Surrogate-model predictions for real and hypothetical materials (not calculations):

We ran an ML model of a learned potential on a-Si-Y-O-N (cation ratio Si:Y = 76:24, N/(N+O) = 0.12) and found that its density (d) is 3.06 g/cc.

We ran an ML model of a learned potential on a-Ge–Si–Se–S (32 at.% Ge, 3 at.% Si, 59 at.% Se and 6 at.% S) and found that its density (d) is 3.84 g/cc.

We ran an ML model of a learned potential on a-Si–Sb–Se (9 at.% Si, 34 at.% Sb and 57 at.% Se) and found that its density (d) is 4.73 g/cc.

When a-Sc-Si-Ta-O-N (cation ratio Sc:Si:Ta = 50:38:12, N/(N+O) = 0.17) is calculated with an ML model of a learned potential, the density (d) is 3.97 g/cc.

When a-Ge–Te–Se (7 at.% Ge, 32 at.% Te and 61 at.% Se) is calculated with an ML model of a learned potential, the density (d) is 4.71 g/cc.

When a-Si-Ta-Ti-O-N (cation ratio Si:Ta:Ti = 67:23:10, N/(N+O) = 0.38) is calculated with an ML model of a learned potential, the density (d) is 4.06 g/cc.

We ran an ML model of a learned potential on amorphous silicon lanthanum magnesium oxide (La/(Si+La+Mg) = 0.15, Mg/(Si+La+Mg) = 0.04) and found that its density (d) is 2.84 g/cc.

When amorphous As75Mg25 oxynitride with 18% N is calculated with an ML model of a learned potential, the density (d) is 3.81 g/cc.

We ran an ML model of a learned potential on amorphous Si42Sc36Mg22 oxide and found that its density (d) is 2.99 g/cc.

We ran an ML model of a learned potential on a-Si-Sr-O-N (cation ratio Si:Sr = 91:9, N/(N+O) = 0.35) and found that its density (d) is 2.77 g/cc.

We ran an ML model of a learned potential on a-Sb–Te–Se (21 at.% Sb, 42 at.% Te and 37 at.% Se) and found that its density (d) is 5.48 g/cc.

When a-Ge–As–Se–S (34 at.% Ge, 11 at.% As, 49 at.% Se and 6 at.% S) is calculated with an ML model of a learned potential, the density (d) is 4.27 g/cc.